Estimates, from a fitted model

Columns: ML-estimated E_g [electron volts]; ML-estimated total thermal conductivity [W/m·K]
Tl2HgGeO4 | 2.58, 1.0
CuAs(PS$_{3}$)$_{2}$ (P$\bar{3}$1c) | 1.86, 1.8
HoNi0.8924Pd0.0276Sb | 0.13, 2.7
As$_{0.06}$P$_{0.94}$ | 0.47, 10
Cs$_{2}$Hg$_{3}$Si$_{2}$S$_{8}$ (Aea2) | 2.92, 0.49
CuSb$_{2}$F$_{12}$ | 3.78, 2.1
CeAgSe$_{2}$ (cerium silver selenide) (P3m1) | 1.50, 1.0
AlAgTeO | 1.82, 1.4